Surrogate-model predictions

According to estimated HSE, a niobium–niobium defect pair (Nb_Hf–Nb_Hf) in m-HfO₂ has a binding energy ((Nb_Hf–Nb_Hf)⁻¹ from Nb_Hf⁻¹ + Nb_Hf⁰, > 0 is attractive) of 0.2 eV.